{"formula": "pyrochlore Pt₂In₂O₇", "case": "temperature: 300 K", "xc": "ML-r2SCAN", "phonon thermal diffusivity [mm²/s]": 6.1}
{"formula": "monoclinic In₂AlAsP₂", "sg": "#5", "case": "temperature: 300 K", "xc": "ML-r2SCAN+rVV10", "phonon thermal diffusivity [mm²/s]": 14.2}
{"formula": "hexagonal Tl₂Mg₂O₅", "sg": "#194", "case": "temperature: 300 K", "xc": "ML-r2SCAN", "phonon thermal diffusivity [mm²/s]": 2.74}
{"formula": "triclinic CeHf₃O₈", "sg": "#2", "case": "temperature: 300 K", "xc": "ML-r2SCAN", "phonon thermal diffusivity [mm²/s]": 1.26}
{"formula": "BaLa2S4", "sg": "Pnma", "case": "at 300 K", "xc": "ML-r2SCAN", "phonon thermal diffusivity [mm²/s]": 1.37}
{"formula": "monoclinic AgAlSeS", "sg": "#9", "case": "temperature: 300 K", "xc": "ML-r2SCAN", "phonon thermal diffusivity [mm²/s]": 0.50}
{"formula": "tetragonal MgCoMnF₆", "sg": "#102", "case": "temperature: 300 K", "xc": "ML-r2SCAN+U", "phonon thermal diffusivity [mm²/s]": 2.43}
{"formula": "trigonal MnNiCoF₆", "sg": "#163", "case": "temperature: 300 K", "xc": "ML-r2SCAN+U", "phonon thermal diffusivity [mm²/s]": 1.97}
{"formula": "monoclinic Mg₂Ti₃Ga₂Fe₂O₁₄", "sg": "#8", "case": "temperature: 300 K", "xc": "ML-r2SCAN+U", "phonon thermal diffusivity [mm²/s]": 2.96}
{"formula": "hexagonal SrLaPO", "sg": "#186", "case": "temperature: 300 K", "xc": "ML-r2SCAN", "phonon thermal diffusivity [mm²/s]": 3.49}
{"formula": "AsO(PO4)", "sg": "P4/n", "case": "at 300 K", "xc": "ML-r2SCAN", "phonon thermal diffusivity [mm²/s]": 5.5}
{"formula": "rhombohedral CoLiW₃Se₈", "sg": "#160", "case": "temperature: 300 K", "xc": "ML-r2SCAN", "phonon thermal diffusivity [mm²/s]": 7.1}
{"formula": "cubic Ca₆GeO₈", "sg": "#225", "case": "temperature: 300 K", "xc": "ML-r2SCAN", "phonon thermal diffusivity [mm²/s]": 3.65}
{"formula": "rhombohedral CuAlF₆", "sg": "#148", "case": "temperature: 300 K", "xc": "ML-r2SCAN", "phonon thermal diffusivity [mm²/s]": 5.5}
{"formula": "rhombohedral lithium metaniobate", "sg": "#161", "case": "temperature: 300 K", "xc": "ML-r2SCAN", "phonon thermal diffusivity [mm²/s]": 1.70}
{"formula": "monoclinic BaTi₃O₈", "sg": "#11", "case": "temperature: 300 K", "xc": "ML-r2SCAN+U", "phonon thermal diffusivity [mm²/s]": 0.87}
{"formula": "NdMgB3O7", "sg": "Cmme", "case": "at 300 K", "xc": "ML-r2SCAN", "phonon thermal diffusivity [mm²/s]": 3.76}
{"formula": "CuPbF6", "sg": "C2/c", "case": "at 300 K", "xc": "ML-r2SCAN", "phonon thermal diffusivity [mm²/s]": 0.86}
{"formula": "rhombohedral Cs₂La₂Mg₃O₆", "sg": "#166", "case": "temperature: 300 K", "xc": "ML-r2SCAN", "phonon thermal diffusivity [mm²/s]": 2.59}
{"formula": "rhombohedral BaMgCr₂O₈", "sg": "#148", "case": "temperature: 300 K", "xc": "ML-r2SCAN", "phonon thermal diffusivity [mm²/s]": 0.90}
{"formula": "cubic Si₃As₄", "sg": "#215", "case": "temperature: 300 K", "xc": "ML-r2SCAN", "phonon thermal diffusivity [mm²/s]": 12.2}
{"formula": "orthorhombic Ag₂FeSiTe₄", "sg": "#71", "case": "temperature: 300 K", "xc": "ML-r2SCAN", "phonon thermal diffusivity [mm²/s]": 0.52}
{"formula": "orthorhombic B₃WO₇", "sg": "#19", "case": "temperature: 300 K", "xc": "ML-r2SCAN+U", "phonon thermal diffusivity [mm²/s]": 1.83}
{"formula": "cubic Bi₃SbTe₃", "sg": "#214", "case": "temperature: 300 K", "xc": "ML-r2SCAN+rVV10", "phonon thermal diffusivity [mm²/s]": 0.80}